ML-r2SCAN+U predicts that the (0001) face of rhombohedral KSnVO₄ in R3̄ has an E_surf of 0.18 J/m².